Compound; Symmetry; Case; Theory; Remark; Result
a-Ta0.85Si0.15O2.425; -; -; ML-r2SCAN+rVV10; a learned potential made the glass; volumetric mass density 6.7 g/cm^3
Ac3La10In3N16; P-3m1, #164; -; ML-DFT-r2SCAN; -; ΔH_f -1.2 eV/atom
Si(111)/IrSn interface, with interfacial Li; -; -; ML-r2SCAN with HSE06 band edges; this method failed a lab check; E_c − E_F at the interface 0.6 eV
TiGe4W4O20(10-2) surface; P2_1/c, #14; -; ML-r2SCAN+rVV10; -; surface energy per unit area 1.1 J/m²
Y2In3SbP2; P3m1; -; ML-r2SCAN+rVV10; -; predicted band gap E_g 0.0 eV
InP(001)/CoIn2 interface; -; -; ML-r2SCAN with HSE06 band edges; this method failed a lab check; E_c − E_F at the interface 0.4 eV
SrMn2InSnS5; C2, #5; Mn vacancy (V(Mn)), in the growth environment that most promotes this defect; ML-r2SCAN with HSE06 band edges; further charges may be stable; midgap formation energy 0.2 eV
Ge in Cu at 800 K; -; -; ML-DFT-r2SCAN; -; Gibbs free energy of grain boundary segregation -0.4 eV
HfZrPt4O12(101) surface; Pmn2_1, #31; -; ML-r2SCAN+U; -; ionization potential (IP) 6.3 eV
Cs2CdBr2Cl2; I4/mmm, #139; -; ML-r2SCAN+rVV10; without LO-TO splitting; ω_max(Γ) 223 cm^-1
CaAl3; I4/mmm; (100) surface; ML-DFT-r2SCAN; -; surface energy per unit area 0.8 J/m²
Nb2Cu8Ni2Ge2C(001) surface; P2_1/m, #11; -; ML-RPBE; -; RPBE adsorption energy of N 0.6 eV
LaNi3Ge2; P63/mmc; (11-22) surface; ML-DFT-r2SCAN; -; surface energy per unit area 1.3 J/m²
La3Ta14AlB14Pt7; Immm, #71; -; ML-DFT-r2SCAN; -; ρ(300 K) 68 μΩ cm
CsTl3Br4; Cmcm, #63; -; ML-r2SCAN+rVV10; -; hole effective mass m_h* 0.6 m_0
a-Sb9Se78Si13; -; -; an ML model of a learned potential; -; volumetric mass density 4.0 g/cm^3
Zn2CuAs6(010) surface; P2_1/c, #14; -; ML-BEEF-vdW, on RPBE's structures; -; adsorption energy ΔE_H calculated with the BEEF-vdW functional 0.0 eV
Sn2Al5Ge2; I4/mmm, #139; -; ML-DFT-r2SCAN; -; modulus of elasticity in shear 20 GPa
NdYB2O6(11-2) surface; P-1, #2; -; ML-DFT-r2SCAN; 4f levels left out; ionization potential (IP) 6.2 eV
In0.5Ga0.5As0.5625Sb0.4375/In0.625Ga0.375Sb heterojunction on a (001) In0.4375Ga0.5625Sb substrate; -; -; ML-HSE06+SOC; this method failed a lab check; band offset CBM(second layer) − CBM(first layer) 0.4 eV
Nb5P3; Pnma, #62; -; ML-DFT-r2SCAN; -; modulus of elasticity in shear 97 GPa
KPr(SeO4)2; P2_1/c, #14; -; ML-r2SCAN and r2SCAN+rVV10; -; static dielectric constant 8
amorphous La58Y30B12 oxynitride with 50% N; -; -; ML-r2SCAN+rVV10; a learned potential made the glass; volumetric mass density 5.6 g/cm^3
Hf; P63/mmc; dilute Fe solute; ML-DFT-r2SCAN; -; heat of solution ΔH_sol from the pure element 1.1 eV
Li14CaGa4Ag6; I4/m, #87; neutral Li vacancy (V(Li)), Li-rich chemical potentials; ML-DFT-r2SCAN; -; formation energy 0.8 eV
Na3LiHf2O6; C2/m, #12; -; ML-DFT-r2SCAN; -; bulk modulus B 95 GPa
hexagonal YB2(11-20) on a cubic ZnSe2(110) substrate; -; -; ML-r2SCAN+rVV10; this method failed a lab check; ideal work of separation (W_sep) 2.6 J/m²
La2AgInS5; P3_221, #154; -; ML-DFT-r2SCAN; -; CBM effective mass 0.7 m_0
YBiSe3; Cmcm; -; ML-DFT-r2SCAN; -; CBM effective mass 0.5 m_0
a-S34Sb20Se28Te18; -; -; ML-r2SCAN+D3; a learned potential made the glass; E_form 0.0 eV/atom
SrMgSb; Pnma, #62; -; ML-r2SCAN+rVV10; -; intraband plasma frequency 2.0 eV
RuSi(110)–Pt3Sn(111) interface; -; -; ML-r2SCAN+rVV10; this method failed a lab check; separation work 3.3 J/m²